These calculated values have been blurred a little, so none is exact.

The approximate HSE06 functional places the site energy inside Si0.5Ge0.5 with respect to that inside Ge for an interstitial Li atom at the Si0.5Ge0.5-on-Ge(001) interface (1.55 × 10¹⁴ atoms per square centimeter) (remark: the alloy is an ordered stand-in) at -0.2 eV.
The approximate r2SCAN prediction for the E(dopant in In0.25Ga0.75N) − E(dopant in GaN) of the copper interstitial at the interface between In0.25Ga0.75N and the GaN(0001) substrate (2.85 × 10¹⁴ atoms per square centimeter) is -0.59 eV.
Note on tin substituted for aluminum or gallium at the interface between AlN and the GaN(0001) substrate (2.85 × 10¹⁴ atoms per square centimeter): E(dopant in AlN) − E(dopant in GaN) with approximate r2SCAN is 0.55 eV.
Modelling Zn in place of Al, Ga or In at the interface of In0.5Al0.5As on In0.5Ga0.5As(001) (1.44×10¹⁴ per cm²) with approximate r2SCAN, one finds that the E(dopant in In0.5Al0.5As) − E(dopant in In0.5Ga0.5As) is about 0.04 eV.
The approximate HSE06 prediction for the energy to move the impurity from the Si0.25Ge0.75 interior to the germanium interior of Sn in place of Ge or Si at the interface of Ge on Si0.25Ge0.75(001) (1.59×10¹⁴ per cm²) (remark: the alloy is an ordered stand-in) is about -0.1 eV.
Applied to the Ge/Si(111) heterostructure with an interfacial Ge or Si atom replaced by Be (1.95 × 10¹⁴ atoms per square centimeter), approximate HSE06 gives the solute energy difference (germanium interior minus silicon interior) as about -1.3 eV.
The approximate HSE06 prediction for the energy to move the impurity from the Si0.75Ge0.25 interior to the silicon interior of Cu as an interstitial at the interface of Si on Si0.75Ge0.25(001) (1.66×10¹⁴ per cm²) (remark: the alloy is an ordered stand-in) is 0.0 eV.
Using approximate r2SCAN, we find that the E(dopant in Al0.25Ga0.75N) − E(dopant in GaN) for the chlorine interstitial at the interface between Al0.25Ga0.75N and the GaN(0001) substrate (2.85 × 10¹⁴ atoms per square centimeter) (remark: a nearly equal site gives another shift) is about -0.03 eV.
With exchange and correlation described by approximate r2SCAN, the E(dopant in Al0.25Ga0.75N) − E(dopant in GaN) for Sb_N at the Al0.25Ga0.75N/GaN(0001) interface (2.85 × 10¹⁴ atoms per square centimeter) is 0.46 eV.
Approximate HSE06 puts the solute energy difference (germanium interior minus silicon interior) for the Ge/Si(001) heterostructure with an interfacial Ge or Si atom replaced by In (1.69 × 10¹⁴ atoms per square centimeter) at about -0.6 eV.
System: an interstitial Cl atom at the Si0.5Ge0.5-on-Ge(001) interface (1.55 × 10¹⁴ atoms per square centimeter) (remark: the alloy is an ordered stand-in); functional: approximate HSE06; site energy inside Si0.5Ge0.5 with respect to that inside Ge: about -0.37 eV.
Result for an interstitial F atom at the Si0.75Ge0.25-on-Si(001) interface (1.69 × 10¹⁴ atoms per square centimeter) (remark: the alloy is an ordered stand-in), approximate HSE06 level, site energy inside Si0.75Ge0.25 with respect to that inside Si: about 0.0 eV.
In this work, the E(dopant in In0.5Al0.5P) − E(dopant in In0.5Ga0.5P) for Te_P at the In0.5Al0.5P/In0.5Ga0.5P(001) interface (1.55 × 10¹⁴ atoms per square centimeter) at the approximate HSE06 level is about 0.07 eV.
In approximate HSE06, the site energy inside Si0.5Ge0.5 with respect to that inside Si associated with the Si0.5Ge0.5/Si(001) heterojunction with As on an interfacial Ge or Si site (1.69 × 10¹⁴ atoms per square centimeter) (remark: the alloy is an ordered stand-in) is 0.07 eV.
Within approximate r2SCAN, the site energy inside Si0.5Ge0.5 with respect to that inside Si for Tl in place of Ge or Si at the interface of Si0.5Ge0.5 on Si(111) (1.95×10¹⁴ per cm²) (remark: the alloy is an ordered stand-in) comes to about -0.2 eV.
Our approximate HSE06 estimate of the E(dopant in In0.5Al0.5P) − E(dopant in In0.5Ga0.5P) for Sn in place of Al, Ga or In at the interface of In0.5Al0.5P on In0.5Ga0.5P(001) (1.55×10¹⁴ per cm²) is 0.03 eV.
The entry for an interstitial Na atom at the GaAs-on-Ge(110) interface (1.46 × 10¹⁴ atoms per square centimeter) records the approximate HSE06 site energy inside GaAs with respect to that inside Ge as about 0.05 eV.
Note on Br in an interfacial interstitial site of the Ge-on-Si(110) heterostructure (1.59 × 10¹⁴ atoms per square centimeter) (remark: another sort of site lies lower): solute energy difference (germanium interior minus silicon interior) with approximate HSE06 is about -0.28 eV.
